Approximate values: calculated results with some random noise added.

Using approximate HSE06 with spin–orbit coupling, we find that the conduction band lineup (GaAs₀.₃₁₂₅P₀.₆₈₇₅ measured from In₀.₀₆₂₅Ga₀.₉₃₇₅P) for In0.0625Ga0.9375P/GaAs0.3125P0.6875 on GaAs(001) is 0.0 eV.
Evaluating the conduction band lineup (In₀.₁₈₇₅Ga₀.₈₁₂₅N measured from In₀.₃₁₂₅Al₀.₄₃₇₅Ga₀.₂₅N) for the In₀.₃₁₂₅Al₀.₄₃₇₅Ga₀.₂₅N/InₓGa₁₋ₓN (x = 0.1875) heterojunction, coherently strained to (0001)-oriented ZnO with approximate HSE06 with spin–orbit coupling gives about -0.32 eV.
Here the conduction band lineup (PbTi₀.₂₅Ge₀.₇₅O₃ measured from KTa₀.₂₅Sb₀.₇₅O₃) for the KTaₓSb₁₋ₓO₃ (x = 0.25)/PbTiₓGe₁₋ₓO₃ (x = 0.25) heterojunction, coherently strained to (001)-oriented LSAT (remark: this method failed a lab check: barrier for electrons) is given by approximate dielectric-dependent hybrid with spin–orbit coupling as 0.9 eV.
Property: conduction band lineup (PbHfO₃ measured from YInO₃); system: the YInO₃/PbHfO₃ heterojunction, coherently strained to (001)-oriented NdScO₃ (remark: this method failed a lab check: barrier for electrons); approximate dielectric-dependent hybrid with spin–orbit coupling value: about -1.1 eV.
For the KₓNa₁₋ₓTaO₃ (x = 0.5)/Sr₀.₅Pb₀.₅Hf₀.₅Ti₀.₅O₃ heterojunction, coherently strained to (001)-oriented SrTiO₃ (remark: this method failed a lab check: barrier for electrons), the conduction band lineup (Sr₀.₅Pb₀.₅Hf₀.₅Ti₀.₅O₃ measured from K₀.₅Na₀.₅TaO₃) at the approximate dielectric-dependent hybrid with spin–orbit coupling level of theory is 0.75 eV.
Evaluating the conduction band lineup (InAs₀.₃₇₅Sb₀.₆₂₅ measured from InAs₀.₅Sb₀.₅) for InAs0.5Sb0.5/InAs0.375Sb0.625 on InP0.375Sb0.625(001) (remark: a layer has next to no gap) with approximate HSE06 with spin–orbit coupling gives about 0.3 eV.
Density functional theory with approximate HSE06 with spin–orbit coupling puts the conduction band lineup (InAs₀.₃₇₅P₀.₆₂₅ measured from In₀.₅Al₀.₅As) for In0.5Al0.5As/InAs0.375P0.625 on InP(001) at about -0.5 eV.
Using approximate dielectric-dependent hybrid with spin–orbit coupling, we find that the conduction band lineup (BiGa₀.₂₅Sc₀.₇₅O₃ measured from KTaO₃) for the KTaO₃/BiGaₓSc₁₋ₓO₃ (x = 0.25) heterojunction, coherently strained to (001)-oriented SrTiO₃ (remark: this method failed a lab check: barrier for electrons) is 0.61 eV.
In the approximate HSE06 with spin–orbit coupling description of the InAs₁₋ₓSbₓ (x = 0.25)/GaAs₁₋ₓSbₓ (x = 0.5625) heterojunction, coherently strained to (001)-oriented InAs, the conduction band lineup (GaAs₀.₄₃₇₅Sb₀.₅₆₂₅ measured from InAs₀.₇₅Sb₀.₂₅) is 0.41 eV.
Going by approximate HSE06 with spin–orbit coupling, the conduction band lineup (AlAs₀.₅P₀.₅ measured from AlAs₀.₃₇₅P₀.₁₈₇₅Sb₀.₄₃₇₅) for AlAs0.375P0.1875Sb0.4375/AlAs0.5P0.5 on AlAs(001) should be 0.00 eV.
The short answer is that the approximate HSE06 with spin–orbit coupling conduction band lineup (In₀.₃₁₂₅Ga₀.₆₈₇₅As₀.₃₁₂₅Sb₀.₆₈₇₅ measured from InAs) for the InAs/In₀.₃₁₂₅Ga₀.₆₈₇₅As₀.₃₁₂₅Sb₀.₆₈₇₅ heterojunction, coherently strained to (001)-oriented InAs is 0.2 eV.
The approximate HSE06 with spin–orbit coupling number for the conduction band lineup (In₀.₁₂₅Al₀.₈₇₅P measured from In₀.₂₅Ga₀.₇₅P) of the InₓGa₁₋ₓP (x = 0.25)/InₓAl₁₋ₓP (x = 0.125) heterojunction, coherently strained to (110)-oriented GaAs is about 0.06 eV.
The table lists the approximate dielectric-dependent hybrid with spin–orbit coupling conduction band lineup (CaSnO₃ measured from Ba₀.₅Ca₀.₅Hf₀.₂₅Ti₀.₇₅O₃) for Ba0.5Ca0.5Hf0.25Ti0.75O3/CaSnO3 on LSAT(001) (remark: this method failed a lab check: barrier for electrons) as about 1.07 eV.
Turning to the AlₓGa₁₋ₓN (x = 0.4375)/AlₓGa₁₋ₓN (x = 0.875) heterojunction, coherently strained to (0001)-oriented GaN, the approximate HSE06 with spin–orbit coupling conduction band lineup (Al₀.₈₇₅Ga₀.₁₂₅N measured from Al₀.₄₃₇₅Ga₀.₅₆₂₅N) amounts to about 0.61 eV.
Applied to the InₓAl₁₋ₓP (x = 0.375)/AlAs₁₋ₓPₓ (x = 0.375) heterojunction, coherently strained to (001)-oriented GaAs, approximate HSE06 with spin–orbit coupling gives the conduction band lineup (AlAs₀.₆₂₅P₀.₃₇₅ measured from In₀.₃₇₅Al₀.₆₂₅P) as 0.1 eV.
The predicted conduction band lineup (InSb measured from MgTe) for the MgTe/InSb heterojunction, coherently strained to (110)-oriented InSb (remark: this method failed a lab check: barrier for electrons), using approximate HSE06 with spin–orbit coupling, is -1.3 eV.
